In<sub>2</sub>Te<sub>5</sub> (diindium pentatelluride) [C2/m, No. 12], (20-1) surface / ML-r2SCAN+rVV10 / ionization potential (IP): 5.1 eV
AgZnInTe<sub>3</sub> [Cc, No. 9] / ML-HSE06 hybrid DFT / predicted VBM–CBM gap: 1.2 eV